Surrogate-model predictions

compound; case; functional; result
4H-SiC; As atom occupying a Si site next to substitutional Sn on the C sublattice; ML-estimated HSE06; binding energy (positive if they attract) (between neutral defects) 0.19 eV
wurtzite GaN; one Co atom in an interstitial position and Zr substituting for Ga side by side; ML-estimated HSE06; complex binding energy with E_F at mid-gap -0.33 eV
polar orthorhombic HfO2; Y_Hf-Cu_i pair; ML-HSE06; binding energy of the +2 complex 0.57 eV